Surrogate-model predictions for possibly hypothetical materials (not calculations):

Within ML-r2SCAN+rVV10 with HSE06 band edges, orthorhombic ZrSi2 (010) on a cubic KZnF3 (100) substrate (remark: this method failed a lab check) is found to have an electron barrier height of 1.33 eV.
Within ML-r2SCAN+rVV10 with HSE06 band edges, cubic Ir (111) on an InSe (0001) (P6_3/mmc) substrate (remark: this method failed a lab check) is found to have an electron barrier height of 0.05 eV.
Within ML-r2SCAN+rVV10 with HSE06 band edges, cubic Cu (100) on a trigonal Ge3N4 (10-10) substrate (remark: this method failed a lab check) is found to have an electron barrier height of 2.14 eV.
Within ML-r2SCAN+rVV10 with HSE06 band edges, hexagonal Hf (10-10) on a SiO2 (100) (P4_12_12) substrate (remark: this method failed a lab check) is found to have an electron barrier height of 2.50 eV.